Predictions of a model fitted to DFT for materials that may not exist (not simulated directly)

1. ordered Ba₀.₂₅Sr₀.₇₅F₂ (space group Pm-3m, #221): ML-r2SCAN shifted to the HSE06 gap direct absorption edge (α = 10 μm⁻¹) 9.61 eV
2. VC₂F₄ (space group I4mm, #107): ML-r2SCAN+U+rVV10 shifted to the HSE06 gap direct absorption edge (α = 10 μm⁻¹) 5.23 eV
3. Na₂TiS₃ (space group C2/m, #12): ML-r2SCAN shifted to the HSE06 gap direct absorption edge (α = 10 μm⁻¹) 2.35 eV
4. NbSbO₄ (space group P1, #1): ML-r2SCAN shifted to the HSE06 gap direct absorption edge (α = 10 μm⁻¹) 4.12 eV
5. KMnF3 (space group Pm-3m): ML-r2SCAN+U shifted to the HSE06 gap direct absorption edge (α = 10 μm⁻¹) 7.55 eV
6. Pu2Tl4SBr7Cl9 (space group P21): ML-r2SCAN+rVV10 shifted to the HSE06 gap direct absorption edge (α = 10 μm⁻¹) 2.56 eV
7. Ba2SeS (space group R-3m): ML-r2SCAN+rVV10 shifted to the HSE06 gap direct absorption edge (α = 10 μm⁻¹) 3.42 eV
8. Al2Te3Kr (space group Ibam): ML-r2SCAN shifted to the HSE06 gap+SOC direct absorption edge (α = 10 μm⁻¹) 2.95 eV